| Compound | Space group | Case | Functional | Ionization potential [eV] |
|---|---|---|---|---|
| InGa2AlO6(010) | C2/m, monoclinic | from the bulk band edges | ML-DFT (r2SCAN) | 7.10 |
| Al2CO (aluminum monoxycarbide) | R-3m, rhombohedral | (0001) slab, from the bulk band edges | ML-DFT (r2SCAN) | 4.54 |
| Ba2InSe4 | P-1 | (12-1) surface, from the bulk band edges | ML-hybrid DFT (HSE06) | 5.19 |
| Pt(SO4)2 (platinum(IV) sulfate) | C2/m, monoclinic | (110) slab, from the bulk band edges | ML-hybrid DFT (HSE06) | 9.67 |